Machine-learning estimates, not calculations

When F migration by the interstitial mechanism in Y2O3 (space group Ia-3) (bixbyite, charge +1) is calculated with estimated r2SCAN, the activation energy for migration is 2 eV.
When migration of interstitial F in NiSi (space group Pnma) (orthorhombic) is calculated with estimated r2SCAN, the migration barrier is 0.74 eV.
We ran ML-estimated HSE06 on a nearest-neighbor pair of interstitial Li and interstitial F in wurtzite GaN (space group P63mc) and found that its neutral binding energy is 3.43 eV.
When the Li_Ga-Sn_Ga complex in zinc-blende GaAs is calculated with ML-predicted HSE06, the energy lowering upon pairing, Li_Ga(-1) + Sn_Ga(+1) → Li_Ga–Sn_Ga(0) is 0.38 eV.